Approximate values: calculated results with some random noise added.

Method: approximate DFT-r2SCAN; property: unrelaxed W_sep; structure: Cd3Y on amorphous Al2O3 (remark: a learned potential made the glass); value: 1.7 J/m2.
Within the approximate DFT-r2SCAN approximation, the lowest energy found at a separation of 4.77 Å relative to the nearest-neighbor pair (charge state -2) for a pair made of S-site C and a vacancy on the S sublattice in 2H-molybdenum disulfide (P63/mmc, hexagonal) takes the value 0.72 eV.
Next is the 2D heterostructure ZrSeS/molybdenum diselenide, where approximate r2SCAN+rVV10 with HSE06 band edges puts the conduction-band edge of ZrSeS above that of MoSe2 at about -1.33 eV.
At the approximate DFT-HSE06 level, the transition level ε(-2/0) measured down from the CBM for a pair made of Si-site Sc and H in an interstitial position in 4H-silicon carbide is 0.59 eV.
With exchange and correlation described by approximate DFT-HSE06, the complex binding energy for neutral defects (positive = bound) for a pair made of Al-site Si and a vacancy on the Al sublattice in α-alumina (remark: Si_Al–v_Al can rearrange into a lower defect; v_Al can rearrange into a lower defect) is about 7.26 eV.
For Hf on Zr's site next to Ti on Zr's site in monoclinic ZrO2 (P21/c), the approximate DFT-r2SCAN lowest energy found at a separation of 4.56 Å relative to the nearest-neighbor pair (charge state 0) is about 0.19 eV.
The approximate DFT-r2SCAN data give the energy change on moving the impurity from bulk germanium to the interface for Ga in place of Ge or Si at the interface of Ge on Si(001) (1.69×10¹⁴ per cm²) as 0.11 eV.
For reference, the approximate DFT-r2SCAN complex binding energy for Hf_Zr^0 + V_O^+1 -> (Hf_Zr–V_O)^+1 (positive = bound) for Hf on Zr's site next to a vacancy of O in monoclinic ZrO2 (P21/c) is -0.05 eV.
Checked the approximate DFT-HSE06 energy change on moving the impurity from bulk germanium to the interface for GaAs on Ge(110) with Sn incorporated on Ge sites at the interface (1.46×10¹⁴ cm⁻²) and got about -0.10 eV.
Within the approximate DFT-r2SCAN approximation, the strongest segregation energy for scandium in tungsten at 550 K takes the value about -0.8 eV.
